Surrogate-model predictions (not simulated directly).

an ML model of a learned potential run on amorphous As68Y19Sc13 oxynitride with 23% N finished: mass density (ρ) = 4.4 g/cm^3
ML-hybrid DFT (HSE06) run on CoSeO₃·H₂O (P2₁/c, No. 14) finished: high-frequency dielectric constant ε∞ = 3.1
ML-r2SCAN+rVV10 with HSE06 band edges run on KLaS₂(101̄4) (R3̄m)/PtF₄(110) (Fdd2) heterointerface finished: valence-band offset (film minus the substrate) = 1.3 eV
ML-r2SCAN+rVV10 with HSE06 band edges run on Y(0001) bonded to MgCO₃(101̄4) finished: n-type Schottky barrier = 1.6 eV